ML-DFT-r2SCAN predicts that Mn3AlFe3Co7Ge6 [Amm2, orthorhombic] has an estimated bandgap energy of 0.0 eV. ML-r2SCAN+rVV10 predicts that C14H15NO3S [P2_1, monoclinic] has an average electron effective mass of 7 m0. ML-DFT-HSE06 predicts that Be2GeO4 [Pnnm, orthorhombic] has a static dielectric constant ε_0 of 12. ML-DFT-r2SCAN predicts that Mg2Sc2Te5 [P-1, triclinic] has an incompressibility of 42 GPa. ML-DFT-HSE06 gives a vacancy on the W sublattice (V_W) in WSeS4 [P-6m2, hexagonal] (remark: further charges may be stable) an ε(0/-) − E_v of 0.7 eV. ML-DFT-r2SCAN gives amorphous SiO2/HfO2 with a mixed-oxide dipole layer (50% Ag, 50% Ta) (remark: a learned potential made the glass; this method failed a lab check; the HfO2 is largely crystalline) a ΔVt of -0.67 V. ML-r2SCAN+rVV10 predicts that amorphous Sn–In–Zn–Mg–O (14.3 at.% Sn, 12.7 at.% In, 6.7 at.% Zn, 6 at.% Mg and 60.3 at.% O) (remark: a learned potential made the glass) has a formation energy of -1.9 eV per atom. ML-DFT-HSE06 gives ZnPdScF7 [P2_1/c, monoclinic] an optical dielectric constant of 2.5.